# Estimates from a network trained on simulations for materials that may not exist (not calculations)

Task: estimate the ML-DFT-r2SCAN result for MnAgSeF in P4/nmm.
Answer: energy separation to the next conduction band 1.9 eV

Task: estimate the ML-DFT-r2SCAN result for Fr2ThF6 in Immm.
Answer: energy separation to the next conduction band 0.7 eV

Task: estimate the ML-DFT-r2SCAN result for Ac5Y3O12 in I212121.
Answer: energy separation to the next conduction band 0.8 eV

Task: estimate the ML-r²SCAN+rVV10 result for MnLaTlTe2S in Cmcm.
Answer: energy separation to the next conduction band 0.1 eV

Q: What does ML-r²SCAN+rVV10 give for KBaScCl6 in P3?
A: The energy separation to the next conduction band is 0.0 eV.

Task: estimate the ML-DFT-r2SCAN result for RaLi2SiS4 in I222.
Answer: energy separation to the next conduction band 1.4 eV

Q: What does ML-r²SCAN+rVV10 give for K3BaMg2H3O6 in Pmn21?
A: The energy separation to the next conduction band is 0.7 eV.

Task: estimate the ML-DFT-r2SCAN result for Mg2Zn3Cd3S8 in Pm.
Answer: energy separation to the next conduction band 1.0 eV

Task: estimate the ML-r²SCAN+rVV10 result for C28H30As4O2Tc2 in P-1.
Answer: energy separation to the next conduction band 0.0 eV

Task: estimate the ML-r²SCAN+rVV10 result for Li4HI5 in Cm.
Answer: energy separation to the next conduction band 1.7 eV

Task: estimate the ML-DFT-r2SCAN result for KSc3TlRh3Se3 in P1.
Answer: energy separation to the next conduction band 0.4 eV

Task: estimate the ML-r²SCAN+rVV10 result for ZnBr3N2Cl9O12 in C2/m.
Answer: energy separation to the next conduction band 0.0 eV

Task: estimate the ML-DFT-r2SCAN result for SrTmNbHF9 in P21/c.
Answer: energy separation to the next conduction band 0.0 eV

Q: What does ML-r²SCAN+rVV10 give for Fr2KYBr6 in Fm-3m?
A: The energy separation to the next conduction band is 0.0 eV.

Q: What does ML-r²SCAN+rVV10 give for KSBr3 in P21/m?
A: The energy separation to the next conduction band is 0.1 eV.

Task: estimate the ML-DFT-r2SCAN result for Cd2(S2)F2 in R-3.
Answer: energy separation to the next conduction band 1.0 eV

Q: What does ML-r²SCAN+rVV10 give for Sr11Mg2Zn2Te15 in Pmmm?
A: The energy separation to the next conduction band is 0.1 eV.

Task: estimate the ML-DFT-r2SCAN result for Sr2GaSbO6 in C2/m.
Answer: energy separation to the next conduction band 3.7 eV

Q: What does ML-DFT-r2SCAN give for Tl2HgF4 in Cmmm?
A: The energy separation to the next conduction band is 1.7 eV.

Task: estimate the ML-DFT-r2SCAN result for CsLi2SeN3O10 in Cmc21.
Answer: energy separation to the next conduction band 0.0 eV

Q: What does ML-r²SCAN+rVV10 give for Fr2SI4Cl2 in I4/mmm?
A: The energy separation to the next conduction band is 1.1 eV.

Q: What does ML-r²SCAN+rVV10 give for Ca2CeZrS6 in P21/c?
A: The energy separation to the next conduction band is 0.0 eV.

Q: What does ML-DFT-r2SCAN give for K2PbTi2O7 in I4/mmm?
A: The energy separation to the next conduction band is 0.3 eV.

Q: What does ML-DFT-r2SCAN give for KInAl2Te4 in Pnma?
A: The energy separation to the next conduction band is 0.0 eV.